amorphous La$_{2}$O$_{3}$/Nb$_{2}$O$_{5}$-doped ZrO$_{2}$ (14.8 mol% La$_{2}$O$_{3}$ and 8.6 mol% Nb$_{2}$O$_{5}$) / ML-r2SCAN+rVV10 (remark: a learned potential made the glass) / formation energy -3.59 eV atom⁻¹
amorphous Co$_{76}$B$_{17}$Zr$_{7}$ / ML-r2SCAN (remark: a learned potential made the glass) / formation energy -0.02 eV atom⁻¹
amorphous HfO$_{2}$-GeO$_{2}$ (41 mol% GeO$_{2}$, balance HfO$_{2}$) / ML-r2SCAN+rVV10 (remark: a learned potential made the glass) / formation energy -2.89 eV atom⁻¹
amorphous Fe23Ni41P36 / ML-r2SCAN (remark: a learned potential made the glass) / formation energy -0.31 eV atom⁻¹
amorphous Hf$_{72}$C$_{21}$H$_{7}$ (2.381 g/cc) / ML-r2SCAN+rVV10 (remark: a learned potential made the glass) / formation energy -0.21 eV atom⁻¹
amorphous Ni21B27Nb36Hf16 at 2.525 g/cm³ / ML-r2SCAN+rVV10 (remark: a learned potential made the glass) / formation energy -0.13 eV atom⁻¹
amorphous S$_{53}$Ge$_{31}$As$_{9}$Te$_{7}$ / ML-r2SCAN+rVV10 (remark: a learned potential made the glass) / formation energy -0.19 eV atom⁻¹
amorphous Al$_{0.86}$Si$_{0.14}$O$_{0.66}$N$_{0.61}$ / ML-r2SCAN+rVV10 (remark: a learned potential made the glass) / formation energy -2.23 eV atom⁻¹